Estimates for ideal, clean interfaces

estimated r2SCAN+rVV10 predicts that rhombohedral Ti2O3(0001)/delafossite PtCoO2(0001) has a work of separation of 5.16 J/m².